Estimated by a model fitted to DFT

HfZrO4 (Pc), Be on Hf's site next to Ta on Hf's site, an ordered alloy
functional: ML-estimated HSE06
binding energy of the complex formed via Be_Hf(-2) + Ta_Hf(+1) → Be_Hf–Ta_Hf(-1): 0.58 eV

corundum (Al2O3), C in place of one Al atom paired with a Na_Al substitution
functional: surrogate HSE06
binding energy of the complex formed via C_Al(+2) + Na_Al(+1) → C_Al–Na_Al(+3): 0.98 eV

GeO2 (P42/mnm), interstitial Mn, q = +2, rutile
functional: ML-HSE06
long-range migration barrier: 0.44 eV

monoclinic HfO2, single Ca atom replacing Hf with the K-on-Hf substitution as its nearest neighbour
functional: surrogate HSE06
E_B (neutral): 1.53 eV

wurtzite ZnO (P63mc), extra Cu atom between lattice sites paired with one Cd atom in place of a host Zn atom at nearest-neighbour distance
functional: ML-predicted HSE06
pair binding energy (Cd_Zn(0) + Cu_i(+2) → Cd_Zn–Cu_i(+2)): 0.16 eV

hexagonal La2O3, N on O's site next to Ni on La's site
functional: ML-estimated HSE06
remark: shallow levels aren't counted
+4/+3 level relative to the VBM: 1.37 eV

monoclinic ZrO2, Sb_Zr-W_Zr pair
functional: surrogate HSE06
energy gain upon Sb_Zr(+1) + W_Zr(+1) → Sb_Zr–W_Zr(+2): -0.02 eV

4H-SiC, complex of Sn on the C site and a N interstitial
functional: ML-predicted HSE06
remark: shallow levels aren't counted
thermodynamic +1/0 level above the valence band: 1.58 eV